# Machine-learning estimates for materials that may not exist (not first-principles results)

ML-r²SCAN run on MgScF6 (P312, no. 149) finished: elastic stiffness constant C11 = 112 GPa
ML-r²SCAN run on Ba2PtAu3Sb4 (P-4m2) finished: ρλ = 21.5 ×10⁻¹⁶ Ω m²
ML-r²SCAN run on CaHf3Al8N12 (P-3) finished: minimum reflectance of the dip = 6.2 %
ML-r²SCAN run on TiTa2Cr (P4/mmm, no. 123) finished: magnetic moment = 0.001 Bohr magnetons per atom
ML-r²SCAN run on Ba2YAgS4 (P2/m, no. 10) finished: predicted dE_g/d ln V = 2.91 eV
ML-r2SCAN+rVV10 run on BiRaO2Cl (P21/m, no. 11) finished: TD = 179 K
ML-r²SCAN run on FeYPt2 (P4/mmm, no. 123) finished: VLT (10 nm film) = 20.3 %
ML-r²SCAN run on Zr5ScCo2Au2C4 (Cmcm, no. 63) finished: reflectance at 650 nm = 49.6 %
ML-r²SCAN run on strontium pyroborate (P212121, no. 19) finished: reflectivity below the band gap = 0.0600
ML-r2SCAN + SOC run on CaAgP (P63/mmc, no. 194) finished: valence-band spin splitting = 0.00 meV
ML-r²SCAN run on NaBa2IO6 (P21/c, no. 14), at T = 300 K finished: c-axis lattice thermal conductivity = 1.53 W/mK
ML-r2SCAN shifted to the HSE06 gap run on Pr2MoTe4O14 (P-1, no. 2) (remark: 4f levels left out) finished: predicted energy difference ΔE (absorption onset minus band gap) = 0.104 eV